Ba₃O₅ (Cc); ML-r²SCAN; hole effective mass mh*: 5.3 m₀
BiAlSe₃ (R3m); ML-r²SCAN (remark: without LO-TO splitting); highest Γ-point phonon frequency: 329 cm^-1
orthorhombic CaTiO₃(100)/cubic InP(100) stack, lattice match 4; ML-r2SCAN+rVV10 with HSE06 band edges; VBM of CaTiO₃ relative to InP: -2.97 eV
Ni₂In₃ on a diamond(001) substrate; ML-r²SCAN; interfacial energy per unit area (γ_int): 4.54 J/m2
Ag2InAlO4 (Pbcn); ML-r²SCAN; static relative permittivity: 9.8
Pr₂LuSi₂ (P4/mbm), (211)-oriented surface; ML-r²SCAN; work function φ: 3.20 eV
1L SnS₂ contacted by ZrC(100); ML-r2SCAN+rVV10 with HSE06 band edges (remark: this method failed a lab check); Schottky barrier Φn: 0.14 eV
Ti7MnCd2As6W6O49 (P3m1); ML-r2SCAN+U; hole effective mass mh*: 14.6 m₀
Mn₄Co₈Si₂AsP (P4/mmm); ML-r²SCAN; shear modulus: 113 GPa
Ba₂La₄As₃N₂ (I4/mmm); ML-r2SCAN+rVV10; intraband plasma frequency: 1.81 eV
Pt(111) on Y2Si2O7(111) (thortveitite structure); ML-r2SCAN+rVV10 with HSE06 band edges; Schottky barrier Φn: 3.35 eV
YSiTe₃ (P3̄1m); ML-evGW0; predicted bandgap: 1.93 eV
Ca₅AgGa₄ (P4/mmm); ML-r²SCAN; B0: 41.2 GPa
crystalline Mo₃ZrC₄/HfO₂ interface; ML-r²SCAN (remark: a learned potential made the glass); work per unit area to separate the interface without relaxation: 1.62 J/m2
Hg0.5Mg0.5Se/Al0.125Ga0.875Sb on Hg0.5Mg0.5Se(110); ML-HSE06+SOC (remark: this method failed a lab check); CBM of Al₀.₁₂₅Ga₀.₈₇₅Sb relative to Hg₀.₅Mg₀.₅Se: 0.87 eV
TiO(CO3) (P21/c); ML-r2SCAN, quasi-harmonic to first order; αV/3 at 300 K (r2SCAN): 10.5 ×10⁻⁶ K⁻¹
Ga₃BiTe₆ (P3̄1c), (112̄0)-oriented surface; ML-r2SCAN+rVV10; ionization potential: 5.29 eV
radium oxide (RaO) (Fm3̄m), (100)-oriented surface; ML-RPBE; energy of nitrogen adsorption with the revised Perdew–Burke–Ernzerhof (RPBE) functional: 2.31 eV
Immm K2PtS2(011) on Pnma Ca2Si(100); ML-r2SCAN+rVV10 with HSE06 band edges; VBM of K₂PtS₂ relative to Ca₂Si: -2.08 eV
In(101) on Mg-ended KMgF3(001) (cubic perovskite structure); ML-r2SCAN+rVV10 with HSE06 band edges; Schottky barrier Φn: 4.23 eV
74SiO₂·26TiO₂ glass; ML-r²SCAN (remark: a learned potential made the glass); predicted electronic band gap taking tail states into account: 3.62 eV
Zr₂NbTe₂ (I4/mmm), (001)-oriented surface; ML-r²SCAN; surface energy γ: 0.13 J/m2
KCd(CO₃)F (P6̄c2); ML-r²SCAN; clamped-ion dielectric permittivity ε(∞): 2.50
vanadium trialuminide (VAl₃) (I4/mmm); ML-r2SCAN+rVV10; B0: 134 GPa
La₂AgInO₆ (Fd3̄m), In_Ag–Ag_In double antisite, charge: 0; ML-r²SCAN; close anti-site pair energy: 0.12 eV
Y₀.₅Bi₀.₅Al₀.₅Lu₀.₅O₃/LaGa₀.₂₅Sc₀.₇₅O₃, (001) orientation, at the in-plane lattice constant of Sr₀.₅Ca₀.₅SnO₃; an ML model of a dielectric-dependent hybrid+SOC (remark: this method failed a lab check); CBM of LaGa₀.₂₅Sc₀.₇₅O₃ relative to Y₀.₅Bi₀.₅Al₀.₅Lu₀.₅O₃: 1.36 eV
Tl2BaTe2 (R-3m), interstitial Se; an ML model of the study of a defect (r2SCAN, against HSE06's band edges) (remark: further charges may be stable); formation energy of the defect with the Fermi level at mid-gap, under growth conditions that favour it: 1.18 eV
Y₃Pt₄ (R3̄), (112̄0)-oriented surface; ML-GGA-PBEsol; surface energy γ: 1.37 J/m2
Na2HgF6 (P-3m1); ML-HSE; predicted bandgap: 2.10 eV
ZnSi₆NiGe₆Pt₂ (Pmmn); ML-r²SCAN; B0: 115 GPa
V(110) in contact with C-terminated WC(0001) (tungsten carbide structure); ML-r2SCAN+rVV10 (remark: this method failed a lab check); reversible work per unit area to separate the interface into two free surfaces: 6.59 J/m2
LaPdCd₂ (Cmcm); ML-r²SCAN; ΔEf: -0.61 eV per atom